Crystal & Space group & Method & Pressure coefficient of the band gap dE_g/dP [meV/GPa] \\
\hline
Sr5In2P6 & Pbam & ML-r2SCAN & 5 \\